# Predictions of a model fitted to DFT for real and hypothetical materials

[ML-r2SCAN+rVV10 shifted to the HSE06 gap] rhombohedral BiLiAg2Cl6 [R3]: birefringence at long wavelengths = 0.03
[ML-DFT (r2SCAN)] tetragonal CuPt5La8 [I-4]: elastic constant (C44) = 9 GPa
[ML-DFT (r2SCAN)] monoclinic Ba2Sb2O5 [P2_1/c]: estimated gap slope with log volume = 2.8 eV
[ML-DFT (r2SCAN)] monoclinic Cu4Tl3KO4 [C2]: vibrational free energy (100 K) = 31 meV/atom
[ML-r2SCAN with HSE06's shift] amorphous Si55Cu45 oxide (remark: a learned potential made the glass; this method failed a lab check): refractive index at 633 nm = 1.66
[ML-DFT (r2SCAN)] triclinic VZnP2O7 [P-1]: minimum lattice thermal conductivity = 1.6 W/(m K)
[ML-DFT (r2SCAN)] V5NbCo4 [C2/m]: lowest plasmon = 16 eV
[ML-r2SCAN with HSE06 band edges] BeTe (001) contacted by Ir2Si (remark: this method failed a lab check): hole barrier = 0.4 eV